the Ta(111)/1L ZrSe3 junction was studied in ML-r2SCAN+rVV10, where its unrelaxed work of adhesion equals 5.35 J m-2.
Within ML-DFT-r2SCAN, Sc2RuZn3 in P63/mmc is found to have a shear modulus of 49 GPa.
Within an ML model of a learned potential, non-crystalline Ga0.62Ta0.38O1.081N0.533 is found to have a volumetric mass density of 5.91 g/cc.
Within ML-DFT-r2SCAN, TaNb5Zn2Fe3Pt in Fm-3m is found to have an E_form of -0.11 eV atom⁻¹.
Sn on Te's site in Al2GeTe in I-42d was studied in an ML model of the study of a defect (r2SCAN+rVV10, against HSE06's band edges) (remark: further charges may be stable), where its ΔEf of the defect at midgap under optimal growth conditions for its formation equals 1.29 eV.
Within ML-r2SCAN+rVV10 with HSE06 band edges, a MgF2(101)/K2PtBr6(111) [Fm-3m] stack is found to have a valence band step from K2PtBr6 to MgF2 of -3.46 eV.
Within ML-DFT-r2SCAN, a dilute Ti impurity in W in Im-3m is found to have a heat of solution with respect to the pure elemental solute of -0.75 eV.
Within ML-DFT-r2SCAN, Li3Ti17Cu7I12N18 in R3m is found to have a shear modulus of 38.6 GPa.
SnO (100) in P212121 was studied in ML-r2SCAN+rVV10, where its surface energy per unit area equals 0.39 J m-2.
non-crystalline 52.8SiO2–34.8MgO–12.4Al2O3 (mol%) was studied in ML-DFT-r2SCAN (remark: a learned potential made the glass), where its predicted Eg (with band tails) equals 4.30 eV.
Within ML-DFT-r2SCAN, Nb4W5Mo in P4/mmm is found to have an E_form of -0.05 eV atom⁻¹.
Within ML-r2SCAN+rVV10, ScAl3Te3S3 in Pnma is found to have a K0 of 26.8 GPa.
Ta5Ti (111) in P4/mmm was studied in ML-DFT-r2SCAN, where its surface energy per unit area equals 2.62 J m-2.
The Va_Al[0] defect in AlO(NO3) in Pnma (Al-rich) was studied in ML-DFT-r2SCAN, where its ΔEf equals 12.68 eV.
Sn on Hf's site in HfOS in P213 was studied in ML-DFT-HSE06 (remark: further charges may be stable), where its (0/-) thermodynamic transition level above the valence band edge equals 2.71 eV.
the Al0.4375Ga0.5625As/Al0.4375Ga0.5625As0.4375P0.5625 heterojunction, coherently strained to (001)-oriented InP was studied in ML-HSE06 with spin–orbit coupling (remark: this method failed a lab check), where its valence band step from Al0.4375Ga0.5625As0.4375P0.5625 to Al0.4375Ga0.5625As equals 0.12 eV.
Within ML-DFT-r2SCAN, Ba2Ag3Mg4Cr in P-4m2 is found to have a plasma frequency of 3.16 eV.
Within ML-DFT-PBEsol, Mn2Cr13S20 (010) in P-1 is found to have a WF of 5.07 eV.
Within ML-DFT-HSE06, Ca3Gd2O5S in P4/mmm is found to have a predicted band gap of 4.01 eV.
The Ti_Ga defect in Ga4SiO8 in C2/m was studied in ML-DFT-HSE06 (remark: further charges may be stable), where its (0/-) thermodynamic transition level above the valence band edge equals 4.83 eV.
Within ML-r2SCAN+rVV10, NiAuTe4 in P2/m is found to have a shear modulus of 25.8 GPa.
MgSb2O6 in P-31m was studied in ML-r2SCAN, without spin-orbit coupling, over all directions, where its electron effective mass equals 0.33 m_0.
LiAlCl4 in Pna21 was studied in ML-r2SCAN+rVV10, where its effective mass of holes equals 8.0 m_0.
The Va_S defect in Al2GeS in P43212 was studied in ML-r2SCAN with HSE06 band edges (remark: further charges may be stable), where its (+/0) thermodynamic transition level above the valence band edge equals 0.67 eV.
Within ML-r2SCAN+rVV10, Fm-3m LaH2(111) on P-4m2 InGaSb2(100) [zincblende (110)] (remark: this method failed a lab check) is found to have a work of separation per unit area of 1.22 J m-2.
Within ML-r2SCAN+rVV10 with HSE06 band edges, the Va_Sb defect in Tl3YSb2Se6 in P1 (remark: further charges may be stable) is found to have a (0/-) thermodynamic transition level above the valence band edge of 0.00 eV.
bilayer WCu2Se4 was studied in ML-r2SCAN+rVV10 (remark: this method failed a lab check), where its separation energy per unit area equals 0.311 J m-2.
the interface between Al3Zr and amorphous SiO2 was studied in ML-DFT-r2SCAN (remark: a learned potential made the glass; this method failed a lab check), where its effective workfunction Φ_eff equals 3.95 eV.
K2S3(110) grown on FeSe2(101) was studied in ML-r2SCAN+rVV10 (remark: this method failed a lab check), where its work of separation per unit area equals 0.43 J m-2.
Ge2Te3 in Cm (temperature: 300) was studied in ML-r2SCAN+rVV10, where its isotope-pure κph at T = 300 K, averaged over directions (BTE, r2SCAN) equals 0.45 W/m-K.
Zr2Fe3Ni4P6 in Pmmn was studied in ML-DFT-HSE06, where its predicted band gap equals 0.00 eV.
HfTi2N in Cmmm was studied in ML-DFT-r2SCAN, where its average linear thermal expansion coefficient at 300 K equals 5.9 ×10⁻⁶ K⁻¹.